Machine-learning estimates, not calculations

According to ML-predicted HSE06, the K_i defect directly beside the O vacancy in polar orthorhombic HfO2 in Pca21 (remark: shallow levels aren't counted) has an energy of the -2/-3 transition above the valence band top of 5.83 eV.

According to surrogate HSE06, Pd occupying one C site and one F atom in place of a host C atom on neighbouring sites in 3C-SiC (remark: shallow levels aren't counted) has a ε(+2/+1) above the valence band maximum of 0.62 eV.

According to ML-predicted HSE06, the Cd-on-Si substitution as a nearest neighbour of Hf occupying one Si site in alpha-quartz SiO2 (remark: shallow levels aren't counted) has a transition level above valence band (-1/-2) of 3.25 eV.

According to ML-estimated HSE06, a complex of Y in place of one Mg atom and an extra, interstitial Co atom in B1 MgO (remark: shallow levels aren't counted) has a transition level for +3/+2 relative to the VBM of 2.45 eV.